ML-HSE06+SOC predicts that the In0.3125Al0.6875As0.5Sb0.5–AlAs1−xSbx (x = 0.125) heterointerface, strained to GaAs0.9375Sb0.0625 (001) (remark: this method failed a lab check) has a valence band lineup (In0.3125Al0.6875As0.5Sb0.5 measured from AlAs0.875Sb0.125) of 0.8 eV.
ML-r2SCAN+rVV10 predicts that AgCd2GaSe2S2 (Cm) has a predicted bandgap energy of 0.3 eV.
ML-r2SCAN+rVV10 predicts that V2S5 (divanadium pentasulfide) (C2, No. 5) has an enthalpy of formation of -0.8 eV atom⁻¹.
ML-r2SCAN+rVV10 predicts that melt-quenched amorphous Sn0.72In0.19Si0.09O1.905 (remark: a learned potential made the glass) has a Young's modulus (Y) of 118 GPa.
ML-HSE06+SOC predicts that the Si1−xGex (x = 0.75)–Si1−xGex (x = 0.71875) heterointerface, strained to Si0.125Ge0.875 (001) (remark: this method failed a lab check) has a valence band lineup (Si0.25Ge0.75 measured from Si0.28125Ge0.71875) of 0.0 eV.
ML-r2SCAN with HSE06 band edges gives F on O's site in ScAlO3 (Pnma) (in the growth that favours it most) (remark: further charges may be stable) a formation energy (EF = Eg/2) of -0.4 eV.
ML-r²SCAN gives Dy2Y2Zn13 (R-3m) an enthalpy of formation of -0.4 eV atom⁻¹.
ML-r2SCAN+D3 predicts that melt-quenched amorphous Ge14P7S57Se22 (remark: a learned potential made the glass) has an energy of formation of -0.1 eV atom⁻¹.
ML-r2SCAN+rVV10 gives a (11-20) slab of CsGeBr3 (caesium germanium bromide) (R3m, No. 160) (from the bulk band edges) an E_vac − E_VBM of 4.9 eV.
ML-r²SCAN predicts that a dilute Mo impurity in face-centered cubic aluminium has an enthalpy of solution from the pure element of -0.9 eV.
ML-r²SCAN gives a (170) slab of As2O6Sr (Pbam, No. 55) (from the bulk band edges) an E_vac − E_VBM of 7.6 eV.
ML-HSE06+D3 predicts that InNb4Te8 (Imm2, No. 44) has an enthalpy of formation of -0.5 eV atom⁻¹.